Machine-learning estimates, not calculations

crystal & case & functional & remark & depth of the +1/0 level below the CBM [eV] \\
\hline
4H-SiC & complex of substitutional B on the C sublattice and S in place of one Si atom & ML-predicted HSE06 & shallow levels aren't counted & 0.57 \\